ML-r²SCAN gives a (110)-oriented tetragonal AgBa₂AlSe₄ surface (I-42m) (from the bulk band edges) a valence band maximum below the vacuum level of 3.98 eV.
ML-r²SCAN gives the YIr₂/InAlAs₂(001) metal-semiconductor junction an interface energy of 0.42 J/m2.